Machine-learning estimates, not calculations

| formula | symmetry | system | method | remark | acceptor ionization energy (−/0) [eV] |
|---|---|---|---|---|---|
| 2H-WSe2 | P63/mmc | C on W's site next to interstitial H | surrogate HSE06 | shallow levels aren't counted | 0.18 |